A fitted model's guesses for known or invented materials (not calculations).

trigonal GeO2(10-11) grown on cubic MgS(100)
functional: ML-r²SCAN+rVV10
shortest interfacial contact distance: 1.93 angstrom